Neither calculated nor measured, every value below is a machine-learned model's estimate of what the named method would find. Some random noise has been added.

Q: What is the estimated r2SCAN relaxed work of adhesion for a film of Pt(001) on TeO2(101) (paratellurite structure) with 5.4e14 N atoms per square centimetre at the interface (remark: not checked against measurements)? A: 0.08 J/m2.
What does estimated r2SCAN+rVV10 give for the interfacial work of separation of an overlayer of Cr(110) on orthorhombic perovskite-type YAlO3(001) with Cl impurities at 9.0e14 cm⁻² at the buried interface (remark: this method failed a lab check: a work of adhesion's change between two substrates)? 0.4 J/m².
Note that the estimated r2SCAN relaxed separation energy per unit area for In(101) on ruthenium diboride-type RuB2(210) with S impurities at 6.8e14 cm⁻² trapped beneath the film (remark: not checked against measurements) is 0.6 J/m2.
Q: What is the estimated r2SCAN+rVV10 relaxed interfacial work of separation for MgF2(110) (rutile structure) coated with NiAl(110), with 0.29 ML of Ti at the boundary (remark: this method failed a lab check: a work of adhesion's change between two substrates)? A: 1.1 J/m2.
We report the estimated r2SCAN best-site segregation energy for Si occupying one Ge site at the interface of Ge(001) with an overlayer of amorphous Ga2O3 (remark: an idealized interface; a learned potential made the glass) as -1.88 eV.
The estimated r2SCAN functional places the segregation energy per dopant atom for the Bi-on-Si substitution in the interfacial region of TiSe (relaxed from COD 1538229)/Si(001) (remark: an idealized interface) at -1.7 eV.
Checked the estimated HSE06 neutral-pair binding energy (positive when the pair is more stable than its separate neutral parts) for a single Mo interstitial as a nearest neighbour of one Au atom in place of a host Ti atom in SrTiO3 (I4/mcm) and got about 6.8 eV.
Entry for Si on the Ge sublattice immediately neighbouring As substituting for O in rutile GeO2: estimated HSE06 pair binding energy (energy of the isolated neutral defects minus that of the neutral pair) = about -0.2 eV.
